# Neural-network predictions (not calculations)

* C13H14Ir2O4 in P21: ML-r2SCAN+rVV10 hole eff. mass 9.6 m_e
* cubic K2PdCl6(111)/cubic Lu2O3(100) stack: ML-r2SCAN+rVV10 (remark: this method failed a lab check) W_sep 0.91 J/m2
* TaAgBi2SeS5 in Cmm2: ML-G0W0 with spin-orbit coupling estimated band gap 1.16 eV
* ZrGa2 on 6H-SiC(0001): ML-r2SCAN with HSE06 band edges (remark: this method failed a lab check) ΦBn 0.92 eV